These calculated values have been blurred a little, so none is exact

| compound | case | method | remark | result |
|---|---|---|---|---|
| crystalline InGaZnO4, with Ga and Zn ordered in rows | Si on the Ga sublattice in the first coordination shell of one N atom in place of a host O atom | approximate HSE06 | - | transition level above valence band (+1/0) 1.08 eV |
| AlAs | interstitial N atoms in the 0 charge state, zinc-blende, unpaired electrons: 1 | approximate r2SCAN | - | diffusion barrier (in all three dimensions) 1.72 eV |
| Hf0.5Zr0.5O2 in hafnia's polar orthorhombic form, with Hf and Zr in alternate (001) planes | La on Hf's site | approximate HSE06 | the host may rearrange around La_Hf(+1); the host may rearrange around La_Hf(+2) | +2/+1 charge-state transition energy above the VBM 0.74 eV |
| β-Ga2O3 | S on O's site next to Si on Ga's site | approximate HSE06 | - | ε(+3/+1) − E_V 1.18 eV |